# Approximate values from a learned model (not calculations)

| Compound | Space group | Method | ρ(300 K) [μΩ·cm] |
|---|---|---|---|
| hafnium technetium carbide (HfTc3C4) | No. 166 | ML-DFT (PBEsol) | 67 |